These calculated values have been blurred a little, so none is exact.

The approximate DFT-HSE06 prediction for the metastable E_CBM - E(+/0) of the H_i-Y_Al associate in corundum (Al2O3) is about 1.86 eV.
Q: What is the approximate HSE06 with spin–orbit coupling Ec(second layer) - Ec(first layer) for In0.75Al0.25P/In0.625Ga0.375As0.1875P0.8125 on AlP0.5625Sb0.4375(001)? A: about -0.33 eV.
Our approximate DFT-HSE06 estimate of the binding energy (EF = Ev + Eg/2, positive if bound) for the C_O-C_O associate in baddeleyite (ZrO2) (remark: a level of C_O–C_O may be missing) is about 4.82 eV.
Approximate DFT-HSE06 E_seg (from bulk Si) for a substitutional Tl impurity (Ge or Si site) at the Si0.5Ge0.5-on-Si(111) interface (1.95×10¹⁴ cm⁻²) (remark: the alloy is an ordered stand-in): -0.2 eV.
The table lists the approximate DFT-HSE06 metastable E_CBM - E(2-/3-) for C on O's site next to Mg on Hf's site in monoclinic HfO2 (P21/c) as 2.16 eV.
With the approximate r2SCAN+rVV10 with HSE06 band edges functional, the electron Schottky barrier for 1L WSe2 on a Tl(0001) electrode (remark: this method failed a lab check: a barrier's change between two contacts, against spectra) works out to about 0.0 eV.
With the approximate DFT-HSE06 functional, the E_CBM - E(0/-) for the point defect V_Al in wurtzite AlN (remark: v_Al can rearrange into a lower defect) works out to 3.79 eV.
Note that the approximate r2SCAN (VASP, relaxed) ΦBn shift for substitutional C on Ge site 1 (3 Ni and 2 Ge neighbors) in the film of the amorphous Ni0.50Ge0.50/Ge contact (sample 3) is about 0.06 eV.
